Estimates, from a fitted model

Columns: ML-estimated electron affinity χ [eV]; ML-estimated volume per atom V₀ [Å³ per atom]; ML-estimated bulk modulus [GPa]; ML-estimated band gap [eV]; ML-estimated Debye temperature [K]
Li$_{1.8}$Na$_{0.2}$Ca$_2$Mg$_2$Si$_2$N$_6$ | 0.27, 11.6, 114, 4.11, 680
BeF$_8$Sb$_2$ | 2.64, 15.3, 20.2, 5.45, 230
AuS$_2$Tm | 3.38, 24, 60, 2.45, 180
B$_{10}$Se$_{14}$O (#142) | 3.58, 22, 18.1, 2.25, 200
HfSnBr$_8$ | 4.29, 34, 10.1, 2.86, 120
SnH$_6$CNF$_3$ | 2.39, 10.1, 15.5, 4.84, 250